Machine-learning estimates, not calculations

{"formula": "hexagonal La₂O₃", "sg": "P3̄m1", "case": "Naᵢ–Niᵢ", "xc": "ML-predicted HSE06", "remark": "shallow levels aren't counted", "transition level above valence band (+3/+2) [eV]": 2.16}
{"formula": "2H-MoS2", "sg": "P63/mmc", "case": "C on S's site next to Y on Mo's site", "xc": "ML-HSE06", "remark": "shallow levels aren't counted", "transition level above valence band (-1/-2) [eV]": 0.91}
{"formula": "sphalerite (ZnS)", "case": "Re_Zn–Re_Zn", "xc": "ML-predicted HSE06", "remark": "shallow levels aren't counted", "transition level above valence band (+1/0) [eV]": 2.18}
{"formula": "HfZrO₄", "sg": "Pc", "case": "Fe_Hf–Li_Hf, an ordered alloy", "xc": "ML-predicted HSE06", "remark": "shallow levels aren't counted", "transition level above valence band (+2/+1) [eV]": 0.44}
{"formula": "wurtzite BeO", "sg": "P63mc", "case": "Ge on Be's site next to Hf on Be's site", "xc": "estimated HSE06", "remark": "shallow levels aren't counted", "transition level above valence band (0/-2) [eV]": 7.8}
{"formula": "α-quartz GeO2", "sg": "P3121", "case": "Cd on Ge's site next to Sc on Ge's site", "xc": "ML-HSE06", "remark": "shallow levels aren't counted", "transition level above valence band (+1/0) [eV]": 1.32}
{"formula": "C", "sg": "Fd3̄m", "case": "Mg_C–Pd_C", "xc": "surrogate HSE06", "remark": "shallow levels aren't counted", "transition level above valence band (-1/-2) [eV]": 4.9}
{"formula": "wurtzite GaN", "sg": "P63mc", "case": "Al on Ga's site next to interstitial O", "xc": "surrogate HSE06", "remark": "shallow levels aren't counted", "transition level above valence band (0/-2) [eV]": 2.63}
{"formula": "monoclinic HfO₂", "case": "As_O–Na_Hf", "xc": "ML-estimated HSE06", "remark": "shallow levels aren't counted", "transition level above valence band (-2/-3) [eV]": 3.42}
{"formula": "wurtzite ZnO", "sg": "P63mc", "case": "Cu on Zn's site next to Cu on Zn's site", "xc": "ML-HSE06", "remark": "shallow levels aren't counted", "transition level above valence band (0/-1) [eV]": 2.5}
{"formula": "2H-WS₂", "case": "K_W–Se_S", "xc": "ML-estimated HSE06", "remark": "shallow levels aren't counted", "transition level above valence band (-2/-3) [eV]": 1.13}
{"formula": "zincblende GaP", "sg": "F4̄3m", "case": "Se_P–W_Ga", "xc": "ML-estimated HSE06", "remark": "shallow levels aren't counted", "transition level above valence band (+2/+1) [eV]": 0.95}
{"formula": "sapphire (Al₂O₃)", "case": "Ga_Al–S_O", "xc": "ML-estimated HSE06", "remark": "shallow levels aren't counted", "transition level above valence band (+2/0) [eV]": 1.59}
{"formula": "bixbyite In₂O₃", "case": "Be_In–Ga_In", "xc": "ML-HSE06", "remark": "shallow levels aren't counted", "transition level above valence band (0/-1) [eV]": 1.27}
{"formula": "α-quartz SiO₂", "sg": "P3₂21", "case": "Cu_Si–Re_Si", "xc": "ML-predicted HSE06", "remark": "shallow levels aren't counted", "transition level above valence band (-2/-3) [eV]": 6.72}
{"formula": "beta-Si3N4", "sg": "P63/m", "case": "Ca on Si's site next to interstitial H", "xc": "ML-HSE06", "remark": "shallow levels aren't counted", "transition level above valence band (+1/0) [eV]": 0.65}
{"formula": "cubic Y₂O₃", "sg": "Ia3̄", "case": "Sr_Y–Yᵢ", "xc": "surrogate HSE06", "remark": "shallow levels aren't counted", "transition level above valence band (0/-1) [eV]": 5.49}
{"formula": "rhombohedral LaAlO₃", "sg": "R3̄c", "case": "Mg_Al–Cᵢ", "xc": "ML-estimated HSE06", "remark": "shallow levels aren't counted", "transition level above valence band (-1/-2) [eV]": 4.07}
{"formula": "Si-I", "case": "Mg_Si–Cᵢ", "xc": "ML-estimated HSE06", "remark": "shallow levels aren't counted", "transition level above valence band (0/-1) [eV]": 0.8}
{"formula": "zincblende GaAs", "sg": "F4̄3m", "case": "Sn_Ga–Ti_Ga", "xc": "surrogate HSE06", "remark": "shallow levels aren't counted", "transition level above valence band (+2/+1) [eV]": 0.41}
{"formula": "wurtzite AlN", "sg": "P6₃mc", "case": "As_N–Ti_Al", "xc": "ML-estimated HSE06", "remark": "shallow levels aren't counted", "transition level above valence band (+2/+1) [eV]": 0.54}
{"formula": "4H-SiC", "sg": "P6₃mc", "case": "S_C–Sn_Si", "xc": "ML-estimated HSE06", "remark": "shallow levels aren't counted", "transition level above valence band (+2/+1) [eV]": 2.49}
{"formula": "anatase TiO2", "sg": "I41/amd", "case": "Be on Ti's site next to P on O's site", "xc": "ML-estimated HSE06", "remark": "shallow levels aren't counted", "transition level above valence band (+5/+3) [eV]": 2}
{"formula": "B1 MgO", "case": "C_Mg–S_O", "xc": "surrogate HSE06", "remark": "shallow levels aren't counted", "transition level above valence band (+4/+2) [eV]": 0.28}